Task: estimate the ML-r2SCAN+rVV10 with HSE06 band edges result for I41md NbP(101) on R-3 ZnPtF6(01-12) (remark: this method failed a lab check).
Answer: ΦBn 1.10 eV